Si2C12HF (P-6m2) / ML-r²SCAN / K0: 107 GPa
LaRh4Zr2Ga (P4/mmm) / ML-r²SCAN / K0: 142 GPa
orthorhombic AsBaScSe3Si (Pnma, orthorhombic) / ML-r²SCAN / K0: 45.1 GPa
trigonal C2Na2Ta (P-3m1, trigonal) / ML-GGA-PBEsol / K0: 50.9 GPa
tetragonal B2BiFe5 (I4/mcm, tetragonal) / ML-r²SCAN / K0: 124 GPa
triclinic K2S3SeZnZr (P1, triclinic) / ML-r²SCAN / K0: 22.9 GPa
Zr3CrSn6Te2Au4 (R-3m) / ML-r²SCAN / K0: 81 GPa
orthorhombic Cd11Na2S12 (Ccc2, orthorhombic) / ML-r2SCAN+rVV10 / K0: 56 GPa
rhombohedral Mo4Nb3 (R-3m, rhombohedral) / ML-r²SCAN / K0: 233 GPa
Sc6Si2Bi (Immm) / ML-r²SCAN / K0: 77 GPa
cubic PdPtSn2Y2 (F-43m, cubic) / ML-GGA-PBEsol / K0: 100 GPa
Ru2TiGe (Fm-3m) / ML-r²SCAN / K0: 251 GPa
tetragonal GdPt2Sn2Zn5 (I4/mmm, tetragonal) / ML-r²SCAN / K0: 97 GPa
cubic NiRuV6 (Pm-3, cubic) / ML-r²SCAN / K0: 230 GPa
rhombohedral Ni3O6S (R3, rhombohedral) / ML-r2SCAN+U / K0: 193 GPa
rhombohedral Pt5Sc4Sr (R-3m, rhombohedral) / ML-r2SCAN+rVV10 / K0: 110 GPa